Approximate values from a learned model

| Formula | Space group | Case | Theory | Remark | (+1/0) CTL above the VBM [eV] |
|---|---|---|---|---|---|
| Pr2Ca2O5 | P42/m | N on O's site | ML-r²SCAN with HSE06 band edges | further charges may be stable; 4f levels left out | 1.39 |
| silver vanadium trioxide | Cm, monoclinic | H interstitial | ML-r²SCAN with HSE06 band edges | further charges may be stable | 1.65 |
| zirconium titanate | I41/a, tetragonal | vacant O site | ML-DFT-HSE06 | further charges may be stable | 4.05 |
| SrSc2Te4 | Pnma | Nb on Sc's site | ML-DD-RSH-CAM | further charges may be stable | 0.34 |
| ScLu3O6 | R-3, rhombohedral | Ru at the Sc position | ML-DFT-HSE06 | further charges may be stable | 2.53 |
| PdSeO3 | P21/m | F on O's site | ML-r²SCAN+rVV10 with HSE06 band edges | further charges may be stable | 1.20 |
| RhSrLiH6 | F-43m, cubic | H-on-Li antisite defect | ML-DFT-HSE06 | further charges may be stable | 2.47 |
| SiS2 | R-3m | Sb on Si's site | ML-DFT-HSE06 | further charges may be stable | 1.28 |
| CaAs | P-62m, hexagonal | S at the As position | ML-DFT-HSE06 | further charges may be stable | 0.08 |
| Sn5Sr4Ba6O20 | Pnma, orthorhombic | vacant Sn site | ML-DFT-HSE06 | further charges may be stable | 1.08 |
| BiRhSe | P213 | Br on Se's site | ML-DFT-HSE06 | further charges may be stable | 0.67 |
| LuLiTe2 | P-3m1, trigonal | Lu interstitial | ML-DD-RSH-CAM | further charges may be stable | 1.65 |